Properties predicted by machine learning for known or invented materials

At the ML-DFT (r2SCAN) level, YPd4Cu3 (P4/mmm, no. 123) (remark: without LO-TO splitting) shows a highest-frequency Γ mode without LO–TO splitting of 232 cm^-1.

At the ML-DFT (r2SCAN) level, HfAs2O7 (C2/c, no. 15) (remark: without LO-TO splitting) shows a highest-frequency Γ mode without LO–TO splitting of 1018 cm^-1.

According to ML-DFT (r2SCAN), CdZnGeO3 (P21/c) (remark: without LO-TO splitting) has a highest-frequency Γ mode without LO–TO splitting of 727 cm^-1.

At the ML-DFT (r2SCAN) level, K5Y2Hf10Sc18N35 (P-1, no. 2) (remark: without LO-TO splitting) shows a highest-frequency Γ mode without LO–TO splitting of 715 cm^-1.

At the ML-r²SCAN+U level, CoSb2O4 (P42/m) (remark: without LO-TO splitting) shows a highest-frequency Γ mode without LO–TO splitting of 732 cm^-1.

According to ML-DFT (r2SCAN), Gd6Fe8Bi6P2O35 (Pbam) (remark: without LO-TO splitting) has a highest-frequency Γ mode without LO–TO splitting of 978 cm^-1.

At the ML-DFT (r2SCAN) level, CrP3O9 (P312, no. 149) (remark: without LO-TO splitting) shows a highest-frequency Γ mode without LO–TO splitting of 1314 cm^-1.

According to ML-DFT (r2SCAN), YHfTaO6 (P21/c, no. 14) (remark: without LO-TO splitting) has a highest-frequency Γ mode without LO–TO splitting of 825 cm^-1.

At the ML-DFT (r2SCAN) level, Rb2AlH5 (P4/mmm) (remark: without LO-TO splitting) shows a highest-frequency Γ mode without LO–TO splitting of 1657 cm^-1.

According to ML-r²SCAN+rVV10, Ho2CdS4 (Fd-3m, no. 227) (remark: without LO-TO splitting) has a highest-frequency Γ mode without LO–TO splitting of 338 cm^-1.

At the ML-DFT (r2SCAN) level, TmHg3 (P63/mmc) (remark: without LO-TO splitting) shows a highest-frequency Γ mode without LO–TO splitting of 124 cm^-1.

According to ML-r²SCAN+rVV10, Cd(SCN)2 (C2/m, no. 12) (remark: without LO-TO splitting) has a highest-frequency Γ mode without LO–TO splitting of 2224 cm^-1.